Machine-learning estimates, not calculations

## ferroelectric orthorhombic HfO2(100) grown on tetragonal NiSi3P4(102)
ML-predicted r²SCAN+rVV10 results
work of separation: 1.03 J m-2

## Pm-3m BaMoO3(100) on P-43m Cu3NbS4(100)
ML-predicted r²SCAN+rVV10 results
remark: this method failed a lab check: work of separation
work of separation: 1.4 J m-2

## α-Ti2Se(100) grown on hexagonal Cd(0001)
ML-predicted r²SCAN+rVV10 results
work of separation: 1.85 J m-2

## cubic HoTl(100) grown on tetragonal ZnGa2Se4(100)
ML-predicted r²SCAN+rVV10 results
remark: this method failed a lab check: work of separation
work of separation: 2.13 J m-2

## TaN(10-10) (P-62m) grown on rhombohedral InF3(11-20)
ML-predicted r²SCAN+rVV10 results
remark: this method failed a lab check: work of separation
work of separation: 2.78 J m-2

## cubic LaNi2(110) grown on tetragonal KAlF4(001)
ML-predicted r²SCAN+rVV10 results
remark: this method failed a lab check: work of separation
work of separation: 0.66 J m-2

## orthorhombic CsO(010) grown on trigonal CaO2H2(0001)
ML-predicted r²SCAN+rVV10 results
work of separation: 0.35 J m-2

## C(110) (diamond structure)–Ir(111) interface
ML-predicted r²SCAN+rVV10 results
remark: this method failed its lab check
work of separation: 4.67 J m-2

## tetragonal CuGaS2(101) grown on cuprite Cu2O(110)
ML-predicted r²SCAN+rVV10 results
work of separation: 1.25 J m-2

## Fm-3m Pb(100) on Pnma Sb2S3(101)
ML-predicted r²SCAN+rVV10 results
remark: this method failed a lab check: work of separation
work of separation: 0.45 J m-2

## tetragonal W2B(001) grown on cubic ZnS(110)
ML-predicted r²SCAN+rVV10 results
remark: this method failed a lab check: work of separation
work of separation: 2.5 J m-2

## cubic Si(100) grown on orthorhombic BiInO3(100)
ML-predicted r²SCAN+rVV10 results
work of separation: 1.86 J m-2

## Pm-3m VIr3(111) on Fm-3m VN(100)
ML-predicted r²SCAN+rVV10 results
work of separation: 2.65 J m-2

## C49 HfGe2(010) grown on tetragonal Pd4Se(110)
ML-predicted r²SCAN+rVV10 results
work of separation: 3.78 J m-2

## face-centered cubic Ni(111) grown on orthorhombic CsCuO(110)
ML-predicted r²SCAN+rVV10 results
remark: this method failed a lab check: work of separation
work of separation: 0.54 J m-2

## N-terminated Ti3AlN(111) (antiperovskite type)–Pd(111) interface
ML-predicted r²SCAN+rVV10 results
remark: this method has passed no lab check, and failed one on pairs that react
work of separation: 3.72 J m-2

## kesterite-type Cu2ZnSnS4(001) grown on tetragonal InGaP2(001) [zincblende (100)]
ML-predicted r²SCAN+rVV10 results
work of separation: 1.91 J m-2

## α-Al(110) grown on chalcopyrite MgGeAs2(100)
ML-predicted r²SCAN+rVV10 results
remark: this method failed a lab check: work of separation
work of separation: 1.22 J m-2

## hexagonal Nd2O3(0001) grown on orthorhombic RuSb2(010)
ML-predicted r²SCAN+rVV10 results
work of separation: 0.68 J m-2

## Pm-3m TbMg(100) on I-42d ZnCN2(110)
ML-predicted r²SCAN+rVV10 results
remark: this method failed a lab check: work of separation
work of separation: 2.07 J m-2

## V-terminated V3Si(001) (A15 type)–Ta(110) interface
ML-predicted r²SCAN+rVV10 results
remark: this method has passed no lab check, and failed one on pairs that react
work of separation: 4.47 J m-2

## Pnma Ni2Si(001) on I4/m Nb5Te4(110)
ML-predicted r²SCAN+rVV10 results
work of separation: 1.75 J m-2

## P-4m2 AlInP2(100) [zincblende (110)] on R-3m B6P(01-12)
ML-predicted r²SCAN+rVV10 results
work of separation: 1.8 J m-2

## Pnma Ir2Si(001) on I4/mmm Sr3Ti2O7(001)
ML-predicted r²SCAN+rVV10 results
remark: this method failed a lab check: work of separation
work of separation: 1.59 J m-2

## orthorhombic YCuS2(100) grown on tetragonal AgLaOS(102)
ML-predicted r²SCAN+rVV10 results
work of separation: 0.98 J m-2

## orthorhombic PtGe(101) grown on cubic Fe(110)
ML-predicted r²SCAN+rVV10 results
work of separation: 3.66 J m-2

## cubic Laves phase HfMo2(110) grown on rhombohedral Ga2O3(01-12)
ML-predicted r²SCAN+rVV10 results
remark: this method failed a lab check: work of separation
work of separation: 3.2 J m-2

## La2SiO5(−101) (X1 oxyorthosilicate type)–Pb(001) interface
ML-predicted r²SCAN+rVV10 results
remark: this method failed a lab check: a work of adhesion's change between two substrates
work of separation: 0.43 J m-2

## VSi2(0001) (C40 type)–RuAl(110) interface
ML-predicted r²SCAN+rVV10 results
remark: this method has passed no lab check, and failed one on pairs that react
work of separation: 4.53 J m-2

## face-centered cubic Ag(110) grown on tetragonal AgGaSe2(101)
ML-predicted r²SCAN+rVV10 results
remark: this method failed a lab check: work of separation
work of separation: 1.22 J m-2

## cubic SrF2(111) grown on rhombohedral SmSI(0001)
ML-predicted r²SCAN+rVV10 results
work of separation: 0.21 J m-2

## tetragonal Ni3P(110) grown on cubic Laves phase ScNi2(111)
ML-predicted r²SCAN+rVV10 results
work of separation: 3.59 J m-2